Machine-learning estimates, not calculations

When diffusion of interstitial Sn in zincblende CdTe (F-43m, cubic) (charge state +2) is calculated with ML-estimated r2SCAN, the migration barrier is 0.87 eV.
When diffusion of interstitial Au in wurtzite BeO (P63mc, hexagonal) (charge state +1) is calculated with ML-predicted r2SCAN, the migration barrier is 0.91 eV.
When vacancy-mediated As diffusion on the O sublattice in rutile SnO2 (P42/mnm, tetragonal) (charge state +1) is calculated with estimated r2SCAN, the migration barrier is 2.45 eV.
When diffusion of interstitial Fe in wurtzite GaN (P63mc, hexagonal) (charge state +3) is calculated with ML-HSE06, the migration barrier is 1.57 eV.
When diffusion of interstitial P in wurtzite ZnO (P63mc, hexagonal) (charge state +1) is calculated with ML-r2SCAN, the migration barrier is 1.17 eV.
When diffusion of interstitial N in zincblende AlAs (F-43m, cubic) (charge state +1) is calculated with ML-estimated HSE06, the migration barrier is 1.77 eV.
We ran estimated HSE06 on diffusion of interstitial As in tetragonal SnO (P4/nmm, tetragonal) (charge state +3) and found that its migration barrier is 1.03 eV.
We ran ML-estimated r2SCAN on Ru migration by the vacancy mechanism in SiC (F-43m) (3C, on C's site, paired with a vacancy of C, charge +2) and found that its migration barrier is 6.19 eV.
We ran surrogate r2SCAN on diffusion of interstitial Cr in zincblende BAs (F-43m, cubic) (charge state +1) and found that its migration barrier is 2.12 eV.
When diffusion of interstitial Hf in zincblende ZnSe (F-43m, cubic) (charge state +2) is calculated with estimated HSE06, the migration barrier is 1.53 eV.
We ran ML-estimated r2SCAN on vacancy-mediated Ti diffusion on the Ga sublattice in zincblende GaSb (F-43m, cubic) (charge state +1) and found that its migration barrier is 1.77 eV.
When Ge migration by the interstitial mechanism in Si (Fd-3m) (diamond-cubic, charge +1) is calculated with ML-r2SCAN, the migration barrier is 0.88 eV.